Machine-learning estimates, not calculations

- diamond cubic elemental silicon (Fd-3m, cubic), complex formed by Al at a substitutional site and the vanadium interstitial: ML-HSE06 hybrid DFT Eb (isolated defects minus complex) for (Al_Si-vanadium_i)[0] formed from Al_Si[-] + vanadium_i[+] 0.71 eV
- HfO2, N on O moving with a neighbouring V_O with charge -1, polar orthorhombic: ML-estimated HSE06 migration enthalpy 2.99 eV
- theta-Al2O3 (C2/m), first-neighbour pair formed by Si occupying one Al site and C occupying one Al site: surrogate HSE06 binding energy (positive if they attract) (between neutral defects) 2.45 eV
- 3C-SiC, substitutional As on the Si site with Zn substituting for Si as its nearest neighbour: ML-predicted HSE06 energy lowering upon pairing, As_Si(+1) + Zn_Si(-1) → As_Si–Zn_Si(0) 0.56 eV
- β-Ga2O3, Zn at a site normally held by Ga immediately neighbouring Na at a site normally held by Ga: ML-predicted HSE06 (remark: shallow levels aren't counted) transition level for -2/-3 relative to the VBM 2.15 eV
- TiO2, interstitially diffusing Co [0], anatase: ML-predicted r2SCAN energy barrier for diffusion (excluding formation) 0.66 eV